Values estimated by a neural network (not calculations)

[ML-HSE06] triclinic LuCa2B7S8O38 (P-1, triclinic), (1 0 -1)-oriented surface, from the bulk band edges: IP = 9.51 eV
[ML-r2SCAN] trigonal Zn2Li4P2S (P-3m1, trigonal), (10-11)-oriented surface, from the bulk band edges: IP = 3.75 eV
[ML-r²SCAN+U] Bi2MnO4 (I4/mmm), (105) surface, from the bulk band edges: IP = 4.11 eV
[ML-r²SCAN+rVV10] Mg2NbO2F5 (Cc), (111) surface, from the bulk band edges: IP = 8.84 eV
[ML-r2SCAN] Ba3P3O10Br (P212121), (011) surface, from the bulk band edges: IP = 6.03 eV
[ML-r²SCAN+rVV10] Cs3Nb2Br9 (P63/mmc), (10-11) surface, from the bulk band edges: IP = 4.49 eV
[ML-HSE06] monoclinic SrP2O6 (P2_1/c, monoclinic), (0 1 0)-oriented surface, from the bulk band edges: IP = 10.32 eV
[ML-r2SCAN] double perovskite NbInBa2O6, (2 1 1)-oriented surface, from the bulk band edges: IP = 6.08 eV
[ML-r2SCAN] trigonal Ru2PdBa2O8 (P-3, trigonal), (0001)-oriented surface, from the bulk band edges: IP = 3.63 eV
[ML-r²SCAN+U] orthorhombic NaF2 (Immm, orthorhombic), (1 0 3)-oriented surface, from the bulk band edges: IP = 8.59 eV
[ML-HSE06] Sr3Ga4P6 (P21/m), (101) surface, from the bulk band edges: IP = 4.00 eV
[ML-HSE06] rhombohedral PtS2 (R-3m, rhombohedral), (0001)-oriented surface, from the bulk band edges: IP = 6.49 eV